Surrogate-model predictions

formula & functional & remark & work of separation [J m-2] \\
\hline
Na (110) coating on trigonal boria-type B$_{2}$O$_{3}$ (01$\bar{1}$1) & ML-r2SCAN+rVV10 & this method failed a lab check: a work of adhesion's change between two substrates & 0.46 \\